Estimates only: a machine-learned model predicted what each named method would give, and no value below is a calculation or measurement. Some random noise has been added.

The binding energy (isolated defects minus complex) for neutral defects for H on Si's site next to Sc on Si's site in diamond cubic Si (Fd-3m), according to estimated HSE, is about 3.0 eV.
The estimated HSE value of the binding energy (positive if they attract) (between neutral defects) for Sc at an interstitial site neighboring Ni on a lattice site in silicon is 1.69 eV.
We report the estimated HSE binding energy (positive if they attract) (between neutral defects) for Pd on Si's site next to Re on Si's site in diamond cubic Si (Fd-3m) as about 0.7 eV.
System: a vacancy whose nearest neighbours include two Mg and two Te in Si-I; functional: estimated HSE; total neutral-cluster binding energy: 9.2 eV.
As for the Bi–C complex (Bi_Ge–C_i) in α-Ge, the pairing energy (neutral defects, > 0 is attractive) with estimated HSE comes out at 0.8 eV.
We report the estimated HSE binding energy (positive if they attract) (between neutral defects) for the Pd interstitial complexed with Fe at a substitutional site (Pd$_\text{i}$–Fe$_\text{Ge}$) in diamond-cubic Ge as 1.2 eV.
Density functional theory with estimated HSE puts the total complex binding energy (summed formation energies of the neutral constituents minus that of the neutral cluster) for a vacancy with one Al and one Te on neighbouring lattice sites in diamond cubic Si (Fd3̄m, #227) at 4.48 eV.
[estimated HSE] The attachment energy (one extra neutral interstitial joining a neutral cluster, positive if bound) for an interstitial gold atom held at the vacancy-centred As2V cluster in Ge is 4.2 eV.
Using estimated HSE, we find that the interstitial-to-cluster binding energy for the complex formed when interstitial chlorine joins the Zn4V complex in Ge (germanium) (remark: all defects neutral) is about 5.23 eV.
Modelling a boron substitutional next to a molybdenum substitutional in Si-I with estimated HSE, one finds that the binding energy of the complex for neutral defects (energy released on pairing) is 0.58 eV.
For a system consisting of interstitial Ag next to interstitial Cu in diamond-cubic Ge (Fd-3m), the estimated HSE association energy for neutral pair from neutral constituents (positive if bound) is 0.8 eV.
Within estimated HSE, the binding energy Eb for neutral defects (positive if bound) for the W–Ga complex (Wᵢ–Ga_Si) in Si comes to about 1.38 eV.
For the (Be_Ge + As_Si) complex in zinc blende Si0.5Ge0.5 (chemically ordered alloy), we find the estimated HSE E_bind (neutral pair from neutral constituents, energy released on pairing) to be 2.2 eV.
System: the complex formed when the palladium interstitial joins a vacancy with four N on neighbouring lattice sites in diamond-cubic Ge (Fd-3m); functional: estimated HSE; capture energy (drop in energy on adding one neutral interstitial to the neutral cluster): 1.0 eV.
[estimated HSE] The capture energy (drop in energy on adding one neutral interstitial to the neutral cluster) for the complex formed when the gold interstitial joins a vacancy with three Al on neighbouring lattice sites in diamond-cubic Ge is about 4.4 eV.
If you need the trap binding energy (last interstitial only, all species neutral, positive if trapped) for interstitial scandium attached to a vacancy with two Se on neighbouring lattice sites in diamond cubic Si, estimated HSE gives 2.21 eV.
For the binding energy E$_{b}$ (neutral defects, isolated defects minus complex) of the complex formed by Zr at an interstitial site and Sb on a lattice site in silicon, estimated HSE yields about 0.0 eV.
